Rough figures, taken from calculations and perturbed at random

With approximate HSE06, we obtain for substitutional Ti on the Si sublattice next to interstitial F in 4H-SiC a charge-conserving binding energy for Ti_Si(0) + F_i(+1) → Ti_Si–F_i(+1) of 0.99 eV.